Estimates for ideal, clean interfaces

ML-estimated r2SCAN+rVV10 predicts that rhombohedral Ba2NF (10-14)/cubic SrTiO3 (100) has an interface separation energy of 3 J m⁻².

ML-estimated r2SCAN+rVV10 predicts that cubic Au (100)/rhombohedral BaSnF6 (11-20) (remark: this method failed a lab check: work of separation) has an interface separation energy of 0.4 J m⁻².

ML-estimated r2SCAN+rVV10 predicts that P63/mmc Pm(0001) on P63mc InN(0001)A (remark: this method failed a lab check: work of separation) has an interface separation energy of 3.5 J m⁻².

ML-estimated r2SCAN+rVV10 gives Fm-3m Pt(111) on R-3m NaN3(11-20) (remark: this method failed a lab check: work of separation) an interface separation energy of 0.8 J m⁻².

ML-estimated r2SCAN+rVV10 gives the interface between Sn (100) and rock salt-structured NaF (001) (remark: this method failed a lab check: a work of adhesion's change between two substrates) a work of interfacial separation per unit area of 0.3 J m⁻².

ML-estimated r2SCAN+rVV10 gives P21212 Pd7Se4(110) on P63/mmc Zr(10-10) an interface separation energy of 4.2 J m⁻².

ML-estimated r2SCAN+rVV10 predicts that I4/mmm Ca2ZnN2(001) on C2/m ZnV2O6(10-1) has an interface separation energy of 0.9 J m⁻².

ML-estimated r2SCAN+rVV10 predicts that tetragonal InGaSb2 (112) [zincblende (110)]/cubic CuCl (110) has an interface separation energy of 0.3 J m⁻².

ML-estimated r2SCAN+rVV10 predicts that hexagonal ScB2 (0001)/rhombohedral PtCoO2 (01-12) has an interface separation energy of 4.4 J m⁻².

ML-estimated r2SCAN+rVV10 gives cubic YH2 (110)/monoclinic GdTaO4 (001) (remark: this method failed a lab check: work of separation) an interface separation energy of 1.6 J m⁻².

ML-estimated r2SCAN+rVV10 predicts that Immm V3B4(001) on P63/mmc InGaO3(11-20) (remark: this method failed a lab check: work of separation) has an interface separation energy of 3 J m⁻².

ML-estimated r2SCAN+rVV10 gives SiO2 (001) (P41212)/rhombohedral CaPdF6 (10-11) an interface separation energy of 1.4 J m⁻².

ML-estimated r2SCAN+rVV10 gives the interface between Ag (111) and Li-terminated γ-LiAlO2-structured LiAlO2 (101) (remark: this method failed a lab check: a work of adhesion's change between two substrates) a work of interfacial separation per unit area of 0.5 J m⁻².

ML-estimated r2SCAN+rVV10 gives cubic LaMg2 (100)/orthorhombic RuAs2 (101) (remark: this method failed a lab check: work of separation) an interface separation energy of 2.8 J m⁻².

ML-estimated r2SCAN+rVV10 predicts that cubic SrTiO3 (100)/cubic K3OI (100) has an interface separation energy of 2.5 J m⁻².

ML-estimated r2SCAN+rVV10 gives Sr(111) on ZrSiO4(101) (zircon structure) (remark: this method failed a lab check: a work of adhesion's change between two substrates) a work of interfacial separation per unit area of 1.4 J m⁻².